Estimates from a network trained on simulations for materials that may not exist.

When a Zn substitutional on Sn in MnSnF<sub>6</sub> (Fm-3m) is calculated with ML-r²SCAN with HSE06 band edges (remark: further charges may be stable), the (+1/0) charge transition level above the VBM is 0.64 eV.
When an In substitutional on Cd in CdZnGe<sub>2</sub>P<sub>4</sub> (I-4) is calculated with ML-DD-RSH-CAM (remark: further charges may be stable), the (+1/0) charge transition level above the VBM is 1.88 eV.
When the Ge vacancy in KRb9Ge2As18O39 (No. 148) is calculated with ML-r²SCAN with HSE06 band edges (remark: further charges may be stable), the (+1/0) charge transition level above the VBM is 0.92 eV.
We ran ML-r²SCAN with HSE06 band edges on a Ge-on-Be antisite in BeZnSnGeP4 (No. 82) (remark: further charges may be stable) and found that its (+1/0) charge transition level above the VBM is 1.46 eV.
When Ge on In's site in Ag2InAlSe4 (I-4) is calculated with ML-DD-RSH-CAM (remark: further charges may be stable), the (+1/0) charge transition level above the VBM is 1.69 eV.
When interstitial S in BeZn<sub>7</sub>S<sub>8</sub> (F-43m) is calculated with ML-r²SCAN with HSE06 band edges (remark: further charges may be stable), the (+1/0) charge transition level above the VBM is 0.66 eV.
When the H vacancy in K<sub>3</sub>NaAs<sub>4</sub>H<sub>12</sub>N<sub>4</sub>O<sub>12</sub> (P-1) is calculated with ML-r²SCAN with HSE06 band edges (remark: further charges may be stable), the (+1/0) charge transition level above the VBM is 1.64 eV.
We ran ML-r²SCAN+rVV10 with HSE06 band edges on a F substitutional on S in Cu<sub>2</sub>WS<sub>4</sub> (I-42m) (remark: further charges may be stable) and found that its (+1/0) charge transition level above the VBM is 1.24 eV.
When a Gd substitutional on Sr in SrCa<sub>2</sub>Sb<sub>2</sub> (P-3m1) is calculated with ML-DD-RSH-CAM (remark: further charges may be stable; 4f levels left out), the (+1/0) charge transition level above the VBM is 1.95 eV.
When H in an interstitial position in InAlO<sub>3</sub> (Pnma) is calculated with ML-HSE06 (remark: further charges may be stable), the (+1/0) charge transition level above the VBM is 4.23 eV.
When antisite Cd on the S sublattice in Cd<sub>2</sub>OS (I-42d) is calculated with ML-HSE06 (remark: further charges may be stable), the (+1/0) charge transition level above the VBM is 1.26 eV.
We ran ML-r²SCAN with HSE06 band edges on antisite tungsten on the molybdenum sublattice (W_Mo) in CuMoW2O8 (C2/c, monoclinic) (remark: further charges may be stable) and found that its (+1/0) charge transition level above the VBM is 0.93 eV.
We ran ML-HSE06 on antisite O on the P sublattice in GeAlPO (R3m) (remark: further charges may be stable) and found that its (+1/0) charge transition level above the VBM is 0.46 eV.
When Se on Sn's site in SnS2 (P63mc) is calculated with ML-r²SCAN+rVV10 with HSE06 band edges (remark: further charges may be stable), the (+1/0) charge transition level above the VBM is 0.37 eV.
We ran ML-DD-RSH-CAM on Cr on Nb's site in Sr4Nb2O9 (P63/m) (remark: further charges may be stable) and found that its (+1/0) charge transition level above the VBM is 1.56 eV.
When S vacancy in KZnSiAgS4 (Cc) is calculated with ML-DD-RSH-CAM (remark: further charges may be stable), the (+1/0) charge transition level above the VBM is 1.38 eV.
We ran ML-r²SCAN+rVV10 with HSE06 band edges on antisite O on the Br sublattice in ScOBr (Pmmn) (remark: further charges may be stable) and found that its (+1/0) charge transition level above the VBM is 0.83 eV.
We ran ML-HSE06 on a Ga substitutional on Zn in Mg<sub>2</sub>CdZnSe<sub>4</sub> (I-42m) (remark: further charges may be stable) and found that its (+1/0) charge transition level above the VBM is 2.69 eV.
When a Se substitutional on Sb in IrSb<sub>2</sub> (P2<sub>1</sub>/c) is calculated with ML-r²SCAN with HSE06 band edges (remark: further charges may be stable), the (+1/0) charge transition level above the VBM is 0.54 eV.
We ran ML-r²SCAN+rVV10 with HSE06 band edges on P on Ag's site in Ag4HgP12 (P21/c) (remark: further charges may be stable) and found that its (+1/0) charge transition level above the VBM is 0.63 eV.
When an Al substitutional on B in BPS<sub>4</sub> (I222) is calculated with ML-HSE06 (remark: further charges may be stable), the (+1/0) charge transition level above the VBM is 0.01 eV.
When a Mg substitutional on Ba in Ba<sub>2</sub>GaGeN (P2<sub>1</sub>/m) is calculated with ML-HSE06 (remark: further charges may be stable), the (+1/0) charge transition level above the VBM is 0.01 eV.
We ran ML-HSE06 on antisite vanadium on the Li sublattice in LiV<sub>3</sub>Co<sub>4</sub>Sb<sub>4</sub> (I-42m) (remark: further charges may be stable) and found that its (+1/0) charge transition level above the VBM is 1.06 eV.